Machine-learning estimates, not calculations

estimated r²SCAN+rVV10 run on Cs(100) on a CsBr(110) substrate (remark: this method failed a lab check: work of separation) finished: work of separation = 0.25 J m-2
estimated r²SCAN+rVV10 run on RbTmO₂(101̄4) on a SrMoO₄(112) substrate finished: work of separation = 0.79 J m-2
estimated r²SCAN+rVV10 run on Pnma PtSi(100) on Fm-3m La(100) finished: work of separation = 3.52 J m-2
estimated r²SCAN+rVV10 run on R-3m Pt2Te3(0001) on P-3m1 SrZn2P2(0001) (remark: this method failed a lab check: work of separation) finished: work of separation = 0.74 J m-2
estimated r²SCAN+rVV10 run on AlB2-type YSi₂(101̄1) on a Mo(110) substrate finished: work of separation = 3.7 J m-2
estimated r²SCAN+rVV10 run on Fm-3m Au(100) on Fd-3m ScNi2(110) finished: work of separation = 3.44 J m-2
estimated r²SCAN+rVV10 run on Ca(111) on a RuSi(100) substrate (remark: this method failed a lab check: work of separation) finished: work of separation = 2.68 J m-2
estimated r²SCAN+rVV10 run on La₂O₂S(011̄1) on a PtS(110) substrate finished: work of separation = 0.89 J m-2
estimated r²SCAN+rVV10 run on HfB₁₂(110) on an InSb(110) substrate (remark: this method failed a lab check: work of separation) finished: work of separation = 1.62 J m-2
estimated r²SCAN+rVV10 run on Pm-3m LaZn(110) on P63/mmc Dy(0001) finished: work of separation = 2.02 J m-2
estimated r²SCAN+rVV10 run on Ti-ended tetragonal perovskite-structured PbTiO₃(100)–La(111) interface (remark: this method failed a lab check: a work of adhesion's change between two substrates) finished: work of separation = 2.4 J m-2
estimated r²SCAN+rVV10 run on TiC(100) on a Zr₂Si(001) substrate finished: work of separation = 3.8 J m-2
estimated r²SCAN+rVV10 run on CuCrO₂(11̄02) on an As₂O₅(100) substrate finished: work of separation = 1.51 J m-2
estimated r²SCAN+rVV10 run on B-ended rhenium diboride-structured ReB₂(0001)–Tl(0001) interface (remark: this method has passed no lab check, and failed one on pairs that react) finished: work of separation = 1.01 J m-2
estimated r²SCAN+rVV10 run on Ti₂GaN(0001) on a Mg₃Sb₂(0001) substrate (remark: this method failed a lab check: work of separation) finished: work of separation = 2.81 J m-2
estimated r²SCAN+rVV10 run on Ga(001) on a Cu₃Al(100) substrate finished: work of separation = 2.23 J m-2